Machine-learning estimates, not calculations

When a TbHg(110)/MoO₃(100) junction is calculated with ML-r2SCAN+rVV10 (remark: this method failed a lab check: work of separation), the work per unit area to separate the interface into two free surfaces is 3.2 J m-2.
We ran ML-r2SCAN+rVV10 on La(001) in contact with Y₂Si₂O₇(111) (remark: this method failed a lab check: a work of adhesion's change between two substrates) and found that its reversible work per unit area to separate the interface into two free surfaces is 1.34 J m-2.
We ran ML-r2SCAN+rVV10 on a NiSb₂(101)/BaZnOS(110) junction (remark: this method failed a lab check: work of separation) and found that its work per unit area to separate the interface into two free surfaces is 1.09 J m-2.
When a Pt₃Ge(112)/Ge(100) junction is calculated with ML-r2SCAN+rVV10 (remark: this method failed a lab check: work of separation), the work per unit area to separate the interface into two free surfaces is 2.36 J m-2.
We ran ML-r2SCAN+rVV10 on a Li(100)/Re(0001) junction and found that its work per unit area to separate the interface into two free surfaces is 2.44 J m-2.
When a Ho(101̄0)/orthorhombic SrZrO₃(010) junction is calculated with ML-r2SCAN+rVV10 (remark: this method failed a lab check: work of separation), the work per unit area to separate the interface into two free surfaces is 2.01 J m-2.
When a SrMg₂Sb₂(0001)/SrHBr(001) junction is calculated with ML-r2SCAN+rVV10, the work per unit area to separate the interface into two free surfaces is 0.31 J m-2.
When a GeF₂(100)/NaNO₃(101̄4) junction is calculated with ML-r2SCAN+rVV10, the work per unit area to separate the interface into two free surfaces is 0.3 J m-2.
We ran ML-r2SCAN+rVV10 on Fd-3m YPt2(111) on P21/c MoO2(010) and found that its work per unit area to separate the interface into two free surfaces is 3.46 J m-2.
We ran ML-r2SCAN+rVV10 on an YIr₂(100)/Ca₂GeO₄(100) junction (remark: this method failed a lab check: work of separation) and found that its work per unit area to separate the interface into two free surfaces is 1.52 J m-2.
When an AuZn(110)/SrMg₂N₂(0001) junction is calculated with ML-r2SCAN+rVV10 (remark: this method failed a lab check: work of separation), the work per unit area to separate the interface into two free surfaces is 1.51 J m-2.
We ran ML-r2SCAN+rVV10 on Fm-3m NaI(100) on P42/mmc PtS(110) and found that its work per unit area to separate the interface into two free surfaces is 0.43 J m-2.
We ran ML-r2SCAN+rVV10 on a Ni₂Si(001)/Ni₂B(211) junction and found that its work per unit area to separate the interface into two free surfaces is 3.91 J m-2.
We ran ML-r2SCAN+rVV10 on Fddd RuAl2(001) on P63/mmc Sc2O2S(0001) and found that its work per unit area to separate the interface into two free surfaces is 0.92 J m-2.
We ran ML-r2SCAN+rVV10 on a Ni₃C(011̄2)/Nb₂C(100) junction and found that its work per unit area to separate the interface into two free surfaces is 4.67 J m-2.
When a CaZn₂P₂(0001)/rhombohedral InSe(0001) junction is calculated with ML-r2SCAN+rVV10, the work per unit area to separate the interface into two free surfaces is 0.46 J m-2.
We ran ML-r2SCAN+rVV10 on P63/mmc Co(0001) on P4/nmm BiOBr(001) (remark: this method failed a lab check: work of separation) and found that its work per unit area to separate the interface into two free surfaces is 0.37 J m-2.
When a SrS₂(112)/Zn₂V₂O₇(110) junction is calculated with ML-r2SCAN+rVV10, the work per unit area to separate the interface into two free surfaces is 0.97 J m-2.
We ran ML-r2SCAN+rVV10 on Imma Zn2SnO4(100) [spinel (110)] on P3121 Te(10-10) and found that its work per unit area to separate the interface into two free surfaces is 0.71 J m-2.
When a KLaTe₂(0001)/CaO(100) junction is calculated with ML-r2SCAN+rVV10, the work per unit area to separate the interface into two free surfaces is 0.25 J m-2.
When P-6m2 MoC(10-10) on Pmn21 Te2SO7(010) is calculated with ML-r2SCAN+rVV10 (remark: this method failed a lab check: work of separation), the work per unit area to separate the interface into two free surfaces is 0.44 J m-2.
We ran ML-r2SCAN+rVV10 on a CoAl₂O₄(100)/Si₃Ge(110) [diamond structure (100)] junction and found that its work per unit area to separate the interface into two free surfaces is 2.69 J m-2.
When a CdSnAs₂(100)/InGaAs₂(001) [zincblende (100)] junction is calculated with ML-r2SCAN+rVV10, the work per unit area to separate the interface into two free surfaces is 0.63 J m-2.
We ran ML-r2SCAN+rVV10 on a PbF₂(111)/ZrS₃(001) junction and found that its work per unit area to separate the interface into two free surfaces is 0.29 J m-2.
When an Ag(111)/TaN(101̄1) (P6̄2m) junction is calculated with ML-r2SCAN+rVV10, the work per unit area to separate the interface into two free surfaces is 1.93 J m-2.
When Bi(0001) on NaCl(110) (rock salt structure) is calculated with ML-r2SCAN+rVV10 (remark: this method failed a lab check: a work of adhesion's change between two substrates), the reversible work per unit area to separate the interface into two free surfaces is 0.25 J m-2.
When Na(110) in contact with CaCO₃(101̄4) is calculated with ML-r2SCAN+rVV10 (remark: this method failed a lab check: a work of adhesion's change between two substrates), the reversible work per unit area to separate the interface into two free surfaces is 0.44 J m-2.
We ran ML-r2SCAN+rVV10 on P-62m TaN(10-11) on Pnma CaMnO3(010) (remark: this method failed a lab check: work of separation) and found that its work per unit area to separate the interface into two free surfaces is 2.92 J m-2.
We ran ML-r2SCAN+rVV10 on Be(0001) in contact with Ti-terminated Ti₃AlC₂(0001) (remark: this method has passed no lab check, and failed one on pairs that react) and found that its reversible work per unit area to separate the interface into two free surfaces is 4.28 J m-2.
We ran ML-r2SCAN+rVV10 on a LaCu₂(101̄1)/SrRuO₃(100) junction and found that its work per unit area to separate the interface into two free surfaces is 3.19 J m-2.
When a hexagonal ZnS(0001)A/RbNdO₂(0001) junction is calculated with ML-r2SCAN+rVV10, the work per unit area to separate the interface into two free surfaces is 0.43 J m-2.
We ran ML-r2SCAN+rVV10 on P6/mmm TaB2(0001) on I4/mcm Co2B(110) and found that its work per unit area to separate the interface into two free surfaces is 5.45 J m-2.